None of the values below was calculated or measured; each is a machine-learned estimate of what the named method would yield. Some random noise has been added.

Note on Te occupying one O site immediately neighbouring a vacancy left by a missing O atom in SrTiO3: defect binding energy (pair and separate parts all uncharged, positive means bound) with surrogate HSE06 is 1.15 eV.
For the binding energy (drop in energy from two distant neutral defects to one neutral pair) of one Te atom in place of a host O atom next to a single Cr atom replacing Ti in TiO2 (I41/amd), surrogate HSE06 yields 1.4 eV.
Method: surrogate HSE06; property: vacancy-dopant cluster binding energy (amount by which the neutral cluster lies below all its isolated neutral parts); structure: a vacancy decorated with three Ga on adjacent substitutional sites in Ge; value: 1.51 eV.
Our surrogate r2SCAN estimate of the relaxed adhesion energy (work per area to split the interface, minimized over which surface keeps the impurity) for the K(110)/C-ended W2C(110) (ζ-Fe2N structure) interface with F at 1.33 monolayer coverage (remark: not checked against measurements) is 0.72 J/m².
Surrogate r2SCAN | the S_Ge substitutional defect at the interface of Ge(110) with an overlayer of TaC (rock salt) (remark: an idealized interface) | energy of segregation (dopant at the optimal interface site minus dopant in the semiconductor) | about -3.15 eV
If you need the pair binding energy for the first-neighbour pair formed by interstitial W and the Mn_Ga substitutional defect in Ga2O3 (remark: all defects neutral), surrogate HSE06 gives about 2.91 eV.
In surrogate HSE06, the association energy (energy released on pairing, with all species neutral) associated with an extra vanadium atom on the monolayer with Fe occupying one W site as its nearest neighbour in monolayer WS2 is 4.2 eV.
The value we adopt for the surrogate HSE06 interstitial trapping energy (energy before capture minus energy after, neutral charge states throughout) of one Sc atom in an interstitial position attached to a dopant-vacancy complex of composition Zn4V in silicon is 2.21 eV.
The predicted relaxed adhesion energy (work per area to split the interface, minimized over which surface keeps the impurity) for In(101) bonded to paratellurite-type TeO2(101) with Si impurities at 1.3e15 cm⁻² in between (remark: this method failed a lab check: a work of adhesion's change between two substrates), using surrogate r2SCAN+rVV10, is about 1.1 J/m².
